Provenance: each value below was estimated by a machine-learned model emulating the named method, and none was calculated or measured. Some random noise has been added.

The predicted segregation energy (final minus initial energy as the dopant leaves the semiconductor interior for the best interface site) for the Lu₀.₈Nb₀.₂O₁.₇/Ge(001) interface with scandium at an interstitial site (remark: an idealized interface; a learned potential made the glass), using surrogate r2SCAN, is -5.5 eV.
With the surrogate r2SCAN functional, the interface segregation energy for beryllium on a host lattice site sitting between the LaB₆ film and the Si(001) surface (remark: an idealized interface) works out to -2.2 eV.
For reference, the surrogate r2SCAN solute segregation energy (energy with the dopant at its preferred interface site less that with it in the semiconductor) for an interface between NiSi₂ (fluorite type) and Si(110) containing the B_Si substitutional defect (remark: an idealized interface) is about -0.95 eV.
Turning to an interstitial titanium atom at the junction of LaOs₂ (relaxed from COD 1537874) and Si(111) (remark: an idealized interface), the surrogate r2SCAN interface segregation energy (lowest-energy interface site minus semiconductor bulk site) amounts to -1.73 eV.
Our surrogate r2SCAN estimate of the interface segregation energy (referenced to the dopant inside the semiconductor, negative if the best interface site attracts it) for one arsenic atom in place of a host Ge atom where V₃Ge (relaxed from COD 1538974) meets Ge(110) (remark: an idealized interface) is about -1.7 eV.
Our surrogate r2SCAN estimate of the energy of segregation (dopant at the optimal interface site minus dopant in the semiconductor) for a substitutional sulfur atom at an interface site in the LaZn₅/Ge(001) stack (remark: an idealized interface) is about -3.51 eV.
When interstitial hafnium at the alpha-FeSi₂/Si(001) interface (remark: an idealized interface) is treated with surrogate r2SCAN, the interface segregation energy is about -2.7 eV.
Going by surrogate r2SCAN, the dopant segregation energy (best interface site relative to the semiconductor interior, negative if the interface is preferred) for the tellurium-on-Si substitution at the interface of Si(111) with an overlayer of Pt (remark: an idealized interface) should be -1.97 eV.
The surrogate r2SCAN value of the segregation energy (minimum dopant energy over interface sites minus its energy within the semiconductor) for the sulfur-on-Si substitution at the CoSi₂ (fluorite type)/Si(111) interface (remark: an idealized interface) is -1.0 eV.
Q: What is the surrogate r2SCAN segregation energy per atom (most stable interface position minus a position inside the semiconductor) for an interstitial cobalt atom at the plane of contact between PdGe and Ge(001) (remark: an idealized interface)? A: -1.83 eV.
The table lists the surrogate r2SCAN best-site segregation energy for indium substituting for Ge placed at the GdSi-on-Ge(001) interface (remark: an idealized interface) as -1.2 eV.
The surrogate r2SCAN functional places the minimum segregation energy (interface minus semiconductor interior, at the most favourable site) for an extra palladium atom between lattice sites in the interfacial region of TiGe₂/Si(111) (remark: an idealized interface) at about -1.9 eV.
With surrogate r2SCAN, the bulk-to-interface segregation energy for germanium on a host lattice site at the Si(001) face beneath a layer of Ba (remark: an idealized interface) is -0.63 eV.
The surrogate r2SCAN value of the interfacial dopant segregation energy for an extra oxygen atom between lattice sites at the Si(111) face beneath a layer of Hf₅Si₃ (remark: an idealized interface) is -0.3 eV.
The short answer is that the surrogate r2SCAN segregation energy for an interstitial sulfur atom at the Sc₀.₆La₀.₄O₁.₅/Si(001) interface (remark: an idealized interface; a learned potential made the glass) is about -1.7 eV.
In this work, the minimum segregation energy (interface minus semiconductor interior, at the most favourable site) for the NbCrN/Si(001) heterointerface hosting substitutional carbon (remark: an idealized interface) at the surrogate r2SCAN level is -0.5 eV.
Using surrogate r2SCAN, we find that the solute segregation energy (energy with the dopant at its preferred interface site less that with it in the semiconductor) for an extra cobalt atom between lattice sites at the boundary between SiGe(110) and a film of Pd (fcc) (remark: an idealized interface) is about -2.13 eV.
What does surrogate r2SCAN give for the minimum segregation energy (interface minus semiconductor interior, at the most favourable site) of an interface between Zr₅Ge₃ and Si(110) containing the Au_i defect (remark: an idealized interface)? -3.6 eV.
